Surrogate-model predictions

compound	method	remark	work of separation [J/m²]
face-centered cubic nickel(110)/cubic barium stannate (110) interface	surrogate r2SCAN+rVV10	this method failed a lab check: work of separation	2.18
TiAl(101) on TiSi2(111) (C49 structure)	surrogate r2SCAN+rVV10	this method has passed no lab check, and failed one on pairs that react	3.19
orthorhombic Sr2SnS4(010)/rhombohedral cesium germanium iodide (11-20) interface	surrogate r2SCAN+rVV10	-	0.32
dimolybdenum carbide (101) with a thallium(0001) overlayer	surrogate r2SCAN+rVV10	this method has passed no lab check, and failed one on pairs that react	1.82
Imma BaAg2(011) on P3121 GeO2(10-10)	surrogate r2SCAN+rVV10	this method failed a lab check: work of separation	2.5
hexagonal tungsten mononitride (10-12)/cubic ErNiSb(110) interface	surrogate r2SCAN+rVV10	this method failed a lab check: work of separation	3.17
monoclinic aluminum niobate (001)/rhombohedral RbNdO2(0001) interface	surrogate r2SCAN+rVV10	-	0.48
I4/m Nb4N5(001) on P6/mmm TiB2(10-12)	surrogate r2SCAN+rVV10	-	3.65
P6/mmm ScB2(11-20) on Pnma BaI2(001)	surrogate r2SCAN+rVV10	this method failed a lab check: work of separation	0.67
antifluorite diiridium phosphide (110)/monoclinic strontium pyroborate (001) interface	surrogate r2SCAN+rVV10	this method failed a lab check: work of separation	1.06
Pm-3m TbZn(110) on Pm-3m CsAu(100)	surrogate r2SCAN+rVV10	this method failed a lab check: work of separation	1.08
hexagonal titanium(10-10)/α-Li3N(11-20) interface	surrogate r2SCAN+rVV10	this method failed a lab check: work of separation	2.9
half-Heusler YNiSb(100)/antifluorite potassium sulfide (111) interface	surrogate r2SCAN+rVV10	-	0.74
Pbam Pb3O4(110) on P21/m V2O5(001)	surrogate r2SCAN+rVV10	-	0.37
C2/c MgGeO3(110) on P63/mmc BN(0001)	surrogate r2SCAN+rVV10	-	0.31
orthorhombic chrome carbide (001)/MoSi2-type TaNi2(112) interface	surrogate r2SCAN+rVV10	-	4.65
tetragonal Hf3Ge2(100)/cubic lead selenide (110) interface	surrogate r2SCAN+rVV10	this method failed a lab check: work of separation	2.01
Hf(0001) on Ti-ended Ti2SnC(0001) (211 MAX structure)	surrogate r2SCAN+rVV10	this method has passed no lab check, and failed one on pairs that react	4.02
P6222 NbSi2(10-11) on Im-3m Mo(110)	surrogate r2SCAN+rVV10	-	4.33
zirconium monosilicide (111) with a cerium(001) overlayer	surrogate r2SCAN+rVV10	this method has passed no lab check, and failed one on pairs that react	2.66
cubic MgPd(100)/cubic TmMg(110) interface	surrogate r2SCAN+rVV10	-	3.39
P42/mnm V8N(110) on Pa-3 PtAs2(100)	surrogate r2SCAN+rVV10	this method failed a lab check: work of separation	3.86
cubic ZrRh3(111)/rhombohedral indium monoselenide (0001) interface	surrogate r2SCAN+rVV10	this method failed a lab check: work of separation	1.32
rutile-structured silica(110) with an Al3Sc(111) overlayer	surrogate r2SCAN+rVV10	this method failed a lab check: a work of adhesion's change between two substrates	1.25
cubic ScPt(110)/monoclinic scandium tantalate (010) interface	surrogate r2SCAN+rVV10	this method failed a lab check: work of separation	1.5
P-3m1 HfS2(0001) on P63/mmc LiO(0001)	surrogate r2SCAN+rVV10	-	0.55
P63/mmc VP(10-10) on Fm-3m Pb(111)	surrogate r2SCAN+rVV10	-	1.17
cubic ruthenium aluminide (100)/cubic niobium nitride (100) interface	surrogate r2SCAN+rVV10	-	5.95
cubic MgPd(111)/L12 VRh3(111) interface	surrogate r2SCAN+rVV10	-	3.32
tetragonal ditantalum boride (001)/cubic cesium chloride (100) interface	surrogate r2SCAN+rVV10	this method failed a lab check: work of separation	0.88
α-V3S(100)/MoSi2-type TaNi2(112) interface	surrogate r2SCAN+rVV10	-	4.68
yttrium fluoride (111) with a molybdenum(110) overlayer	surrogate r2SCAN+rVV10	this method failed a lab check: a work of adhesion's change between two substrates	0.79